ML-HSE06 predicts that K2H4TeO6 [C2/c] has an electronic permittivity of 2.48.

ML-r2SCAN predicts that Ba3TcO6 [C2/m] has an electronic permittivity of 6.30.

ML-r2SCAN+U and HSE06 gives BaFe2As4HO15 [C2/c] an electronic permittivity of 3.27.

ML-HSE06 predicts that zinc orthotitanate [Pnma] has an electronic permittivity of 3.29.

ML-r2SCAN gives Zn3In5Ga3NiTe7Se9 [P-1] an electronic permittivity by r2SCAN of 8.3.

ML-HSE06, on the structure from r2SCAN+rVV10 gives Mn3Zn12Te5Se10 [I-4] an electronic permittivity of 6.59.

ML-r2SCAN+U and HSE06 predicts that K2Fe4O7 [P-31m] has an electronic permittivity of 4.33.

ML-r2SCAN and r2SCAN+rVV10 gives Al5VAs3S5 [P21] an electronic permittivity of 6.51.

ML-r2SCAN+U and PBEsol+U predicts that Sr3Mn2O7 [I4/mmm] has an electronic permittivity of 7.32.

ML-HSE06 gives Ra3Nb2O2(PO4)4 [P-1] an electronic permittivity of 2.92.

ML-r2SCAN predicts that Y3Al10N13 [I4/mmm] has an electronic permittivity by r2SCAN of 5.52.

ML-r2SCAN predicts that Be4SnGe3As8 [I-4] has an electronic permittivity by r2SCAN of 11.4.

ML-r2SCAN predicts that ZnNi7Sn8O24 [P21/c] has an electronic permittivity by r2SCAN of 4.59.

ML-PBE0 gives MgHfGeO5 [C2/c] an electronic permittivity of 3.20.

ML-r2SCAN gives Zn3InAlO6 [R3m] an electronic permittivity of 3.90.

ML-r2SCAN predicts that Y2PdS4 [C2/m] has an electronic permittivity by r2SCAN of 7.79.

ML-HSE06 gives Bi2O2(SO4) [P21212] an electronic permittivity of 4.20.

ML-r2SCAN0 gives Ca2GeO4 [Pnma] an electronic permittivity of 2.77.

ML-HSE06 predicts that Zn2Ti3O8 [P-1] has an electronic permittivity of 4.76.

ML-HSE06 predicts that VGeO3 [P-1] has an electronic permittivity of 4.20.

ML-r2SCAN and HSE06 gives SrTaIrO6 [P312] an electronic permittivity of 4.91.

ML-r2SCAN and HSE06 gives neodymium disilicate [C2/m] an electronic permittivity of 3.01.

ML-r2SCAN gives LaAl3O6 [C2/m] an electronic permittivity of 3.18.

ML-r2SCANh predicts that FrRbTeF6 [P3] has an electronic permittivity of 2.21.